ML estimates for known or invented materials

film of PrAlO3(0001) on CdBr2(0001) [4H polytype] / ML-r2SCAN+rVV10 with HSE06 band edges (remark: 4f levels left out) / valence-band edge of the film above that of the substrate 0.67 eV
film of GeSe(100) on NbFeSn(100) (F-43m) / ML-r2SCAN+rVV10 with HSE06 band edges / valence-band edge of the film above that of the substrate -0.02 eV
film of CaTe(100) on LaVO4(010) / ML-r2SCAN+rVV10 with HSE06 band edges / valence-band edge of the film above that of the substrate 3.97 eV
film of YOF(0001) on KMgF3(110) / ML-r2SCAN+rVV10 with HSE06 band edges / valence-band edge of the film above that of the substrate 2.81 eV
film of rhombohedral Ga2O3(01-12) on CuInS2(110) / ML-r2SCAN+rVV10 with HSE06 band edges / valence-band edge of the film above that of the substrate -2.68 eV
film of ScN(100) on LaBr3(11-20) / ML-r2SCAN+rVV10 with HSE06 band edges / valence-band edge of the film above that of the substrate 3.46 eV
film of KNdS2(10-14) on CsCl(110) / ML-r2SCAN+rVV10 with HSE06 band edges (remark: 4f levels left out) / valence-band edge of the film above that of the substrate 2.02 eV
R-3m RbHoS2(11-20) on Pnnm OsSb2(101) / ML-r2SCAN+rVV10 with HSE06 band edges (remark: 4f levels left out) / valence-band edge of the film above that of the substrate -1.69 eV
film of SrY2O4(001) on AlF3(11-20) / ML-r2SCAN+rVV10 with HSE06 band edges / valence-band edge of the film above that of the substrate 4.34 eV
film of LaLuO3(001) on SnO2(101) / ML-r2SCAN+rVV10 with HSE06 band edges / valence-band edge of the film above that of the substrate 0.29 eV
film of ZrSe2(0001) on La2Pd2O5(110) / ML-r2SCAN+rVV10 with HSE06 band edges / valence-band edge of the film above that of the substrate 0.45 eV
film of Te(10-10) on MgO(100) / ML-r2SCAN+rVV10 with HSE06 band edges / valence-band edge of the film above that of the substrate 1.94 eV